Estimated by a model fitted to DFT

| Compound | Method | Remark | Result |
|---|---|---|---|
| interface between Au(111) and Ti-terminated Ti₃SiC₂(0001) | ML-predicted r²SCAN+rVV10 | this method has passed no lab check, and failed one on pairs that react | work of interfacial separation per unit area 4.6 J/m² |
| Al(110) [Fm3̄m] deposited on FeB(210) [Pnma] | ML-predicted r²SCAN+rVV10 | - | interface separation energy 2.4 J/m² |
| Ag(111) [Fm3̄m] deposited on LiTl(110) [Pm3̄m] | ML-predicted r²SCAN+rVV10 | - | interface separation energy 1.5 J/m² |
| CaGa₄O₇(201̄) [C2/c] deposited on Li₃As(101̄0) [P6₃/mmc] | ML-predicted r²SCAN+rVV10 | - | interface separation energy 2.1 J/m² |
| Ag(001) on CaSnO3(001) (orthorhombic perovskite structure) | ML-predicted r²SCAN+rVV10 | this method failed a lab check: a work of adhesion's change between two substrates | work of interfacial separation per unit area 1 J/m² |
| HgF₂(110) [Fm3̄m] deposited on Sb₂AsS₂(201̄) [C2/m] | ML-predicted r²SCAN+rVV10 | - | interface separation energy 0.8 J/m² |
| Ia-3 La2O3(110) on Pnma CaSnO3(001) | ML-predicted r²SCAN+rVV10 | - | interface separation energy 1.5 J/m² |
| Fm-3m Rh(110) on Pnma Sr2Ge(001) | ML-predicted r²SCAN+rVV10 | this method failed a lab check: work of separation | interface separation energy 2.6 J/m² |
| Pnma TiSi(001) on Im-3m Nb(110) | ML-predicted r²SCAN+rVV10 | - | interface separation energy 3.6 J/m² |
| Pm-3m NbO(100) on Fm-3m Au(110) | ML-predicted r²SCAN+rVV10 | - | interface separation energy 3.3 J/m² |
| BaAg₂(112) [Imma] deposited on SiC(110) [F4̄3m] | ML-predicted r²SCAN+rVV10 | this method failed a lab check: work of separation | interface separation energy 1.9 J/m² |
| Pm-3m HoRh(100) on P-3m1 SrZn2P2(0001) | ML-predicted r²SCAN+rVV10 | this method failed a lab check: work of separation | interface separation energy 2.6 J/m² |
| Fe₃Al(110) [Fm3̄m] deposited on Mg₂Si(111) [Fm3̄m] | ML-predicted r²SCAN+rVV10 | this method failed a lab check: work of separation | interface separation energy 1.7 J/m² |
| interface between Bi(0001) and α-cristobalite-type SiO₂(001) | ML-predicted r²SCAN+rVV10 | this method failed a lab check: a work of adhesion's change between two substrates | work of interfacial separation per unit area 0.6 J/m² |
| C2/m Nb6C5(021) on Pm-3m LaCd(100) | ML-predicted r²SCAN+rVV10 | - | interface separation energy 3.1 J/m² |
| PbSe(100) [Fm3̄m] deposited on CdAs₂O₆(101̄0) [P3̄1m] | ML-predicted r²SCAN+rVV10 | - | interface separation energy 0.7 J/m² |